1. monoclinic K6Np2Ti3O15 (space group #4): ML-r2SCAN+U modulus of rigidity (G) 29.3 GPa
2. Cu6AgGa (space group P-6m2): ML-r²SCAN modulus of rigidity (G) 45.5 GPa